These calculated values have been blurred a little, so none is exact

The (N_{Ge} + S_{Ge}) complex in germanium (Ge) was studied in approximate DFT-HSE06, where its binding energy (positive if they attract) (between neutral defects) equals 2.08 eV.
The (P_{S} + H_{i}) complex in 2H-molybdenum(IV) sulfide (space group P63/mmc) was studied in approximate DFT-HSE06, where its binding energy (positive if they attract) (between neutral defects) equals 2.18 eV.